Estimated by a model fitted to DFT

Calculations on Na(110) (Im-3m) deposited on PbSe(110) (Fm-3m) with ML-r2SCAN+rVV10 (remark: this method failed a lab check: work of separation) yield a work of separation of 0.67 J/m².
With ML-r2SCAN+rVV10, we obtain for AgAlTe2(103) (I-42d) deposited on MoS2(0001) (P63/mmc) a work of separation of 0.22 J/m².
Calculations on Te2SO7(110) (Pmn21) deposited on PbO(100) (Pbcm) with ML-r2SCAN+rVV10 yield a work of separation of 0.3 J/m².
Calculations on MnPt(110) (P4/mmm) deposited on Y2BiO2(103) (I4/mmm) with ML-r2SCAN+rVV10 yield a work of separation of 1.8 J/m².
With ML-r2SCAN+rVV10, we obtain for Pt3Si(10-1) (C2/m) deposited on CaS(100) (Fm-3m) (remark: this method failed a lab check: work of separation) a work of separation of 1.36 J/m².
With ML-r2SCAN+rVV10, we obtain for MgPd(111) (Pm-3m) deposited on CeO2(111) (Fm-3m) (remark: this method failed a lab check: work of separation) a work of separation of 1.42 J/m².
With ML-r2SCAN+rVV10, we obtain for Pm-3m ScAl3(110) on Cmce CoGe2(110) a work of separation of 2.99 J/m².
With ML-r2SCAN+rVV10, we obtain for YCu5(10-10) (P6/mmm) deposited on TaN(10-10) (P-62m) a work of separation of 4.15 J/m².
Calculations on Ti(10-10) (P63/mmc) deposited on TaSi2(10-10) (P6422) with ML-r2SCAN+rVV10 yield a work of separation of 5.25 J/m².
With ML-r2SCAN+rVV10, we obtain for TaN(11-20) (P-6m2) deposited on ZrB12(111) (Fm-3m) a work of separation of 4.51 J/m².
Calculations on SrGa4(101) (I4/mmm) deposited on TiB2(10-11) (P6/mmm) with ML-r2SCAN+rVV10 yield a work of separation of 2.47 J/m².
With ML-r2SCAN+rVV10, we obtain for Pd(111) on Ti-ended Ti3SiC2(0001) (312 MAX structure) (remark: this method has passed no lab check, and failed one on pairs that react) a work of separation of 5.64 J/m².